These calculated values have been blurred a little, so none is exact

approximate hybrid DFT (HSE06) gives a gallium–phosphorus divacancy in zinc-blende GaP (F4̄3m, cubic) a charge-state transition level (2−/0) referenced to the VBM of 1.18 eV. approximate hybrid DFT (HSE06) predicts that Be replacing Al paired with Be replacing Al in wurtzite AlN (remark: the host may rearrange around Be_Al–Be_Al(+1)) has a charge-state transition level (−/+) referenced to the VBM of 0.86 eV. approximate hybrid DFT (HSE06) predicts that a vacancy of O next to a vacancy of O in cubic Y2O3 (Ia-3) has a charge-state transition level (2+/3+) referenced to the VBM of 2.6 eV. approximate hybrid DFT (HSE06) predicts that substitutional Ge paired with substitutional Sn in diamond (C) (remark: Ge_C–Sn_C(+2) may not be converged; Ge_C–Sn_C(+1) may not be converged) has a charge-state transition level (+/2+) referenced to the VBM of 0.34 eV. approximate hybrid DFT (HSE06) gives Mg on Al's site next to Ti on Al's site in α-Al2O3 (R-3c) a charge-state transition level (0/+) referenced to the VBM of -0.09 eV. approximate hybrid DFT (HSE06) predicts that Si on Hf's site next to interstitial F in monoclinic HfO2 (P21/c) (remark: Si_Hf–F_i(+2) can rearrange into a lower defect; the host may rearrange around Si_Hf–F_i(0); Si_Hf–F_i can rearrange into a lower defect; the host may rearrange around Si_Hf–F_i(+2)) has a charge-state transition level (0/2+) referenced to the VBM of -0.36 eV. approximate hybrid DFT (HSE06) predicts that Al replacing Sn paired with Sb replacing Sn in rutile SnO₂ has a charge-state transition level (0/+) referenced to the VBM of 0.48 eV. approximate hybrid DFT (HSE06) gives Al on Ga's site next to Ca on Ga's site in beta-Ga2O3 (C2/m) a charge-state transition level (0/+) referenced to the VBM of 0.13 eV. approximate hybrid DFT (HSE06) predicts that a vacancy of Se next to a vacancy of W in 2H-WSe2 (P63/mmc) (remark: v_Se–v_W(-3) may not be converged; the host may rearrange around v_Se–v_W(-2)) has a charge-state transition level (3−/2−) referenced to the VBM of 1.82 eV. approximate hybrid DFT (HSE06) gives Hf replacing La paired with a La-site vacancy in A-type La₂O₃ a charge-state transition level (2−/0) referenced to the VBM of 1.67 eV. approximate hybrid DFT (HSE06) predicts that C replacing Si paired with an interstitial Na atom in α-quartz SiO₂ (remark: the host may rearrange around C_Si–Na_i(-1); the host may rearrange around C_Si–Na_i(-2); some electrons of C_Si–Na_i(-2) may be the host's own; C_Si–Na_i can rearrange into a lower defect) has a charge-state transition level (2−/−) referenced to the VBM of 7.53 eV. approximate hybrid DFT (HSE06) predicts that F on O's site next to N on O's site in rutile GeO2 (P42/mnm) (remark: F_O–N_O(+4) may not be converged) has a charge-state transition level (+/4+) referenced to the VBM of 0.19 eV. approximate hybrid DFT (HSE06) predicts that Li replacing Ga paired with Mg replacing Ga in α-GaN has a charge-state transition level (2−/−) referenced to the VBM of 1.09 eV. approximate hybrid DFT (HSE06) gives Ga on Si's site next to Sc on Si's site in 4H-SiC (P63mc) a charge-state transition level (−/0) referenced to the VBM of 0.85 eV. approximate hybrid DFT (HSE06) gives substitutional Se paired with substitutional Te in diamond cubic Si (Fd3̄m, cubic) a charge-state transition level (+/2+) referenced to the VBM of 0.88 eV. approximate hybrid DFT (HSE06) gives Sc on Zr's site in monoclinic ZrO2 (P21/c) (remark: the host may rearrange around Sc_Zr(+1)) a charge-state transition level (0/+) referenced to the VBM of -0.02 eV. approximate hybrid DFT (HSE06) gives C replacing N paired with Si replacing B in zinc-blende BN a charge-state transition level (0/+) referenced to the VBM of 0.15 eV. approximate hybrid DFT (HSE06) predicts that Ag replacing Zn in B4 ZnO has a charge-state transition level (−/0) referenced to the VBM of 0.25 eV. approximate hybrid DFT (HSE06) predicts that N on O's site next to Y on Zr's site in HfZrO4 (Pc) (an ordered alloy) has a charge-state transition level (2−/0) referenced to the VBM of 1.88 eV. approximate hybrid DFT (HSE06) gives a vacancy of Ge next to interstitial O in zinc-blende SiGe (F-43m) (an ordered alloy) (remark: the host may rearrange around v_Ge–O_i(-1); v_Ge–O_i can rearrange into a lower defect) a charge-state transition level (−/0) referenced to the VBM of 0.47 eV. approximate hybrid DFT (HSE06) gives a Te-site vacancy paired with an interstitial H atom in zinc-blende CdTe (F4̄3m, cubic) a charge-state transition level (−/+) referenced to the VBM of 1.65 eV. approximate hybrid DFT (HSE06) gives a Sb-vacancy complex in diamond-cubic Ge (Fd3̄m, cubic) a charge-state transition level (2−/−) referenced to the VBM of 0.07 eV. approximate hybrid DFT (HSE06) gives Mg replacing Sc paired with Si replacing Sc in bixbyite Sc₂O₃ a charge-state transition level (2−/0) referenced to the VBM of 5.17 eV. approximate hybrid DFT (HSE06) gives N on S's site next to a vacancy of Mo in 2H-MoS2 (P63/mmc) (remark: N_S–v_Mo(-1) can rearrange into a lower defect; the host may rearrange around N_S–v_Mo(-2); N_S–v_Mo can rearrange into a lower defect) a charge-state transition level (2−/−) referenced to the VBM of 1.31 eV.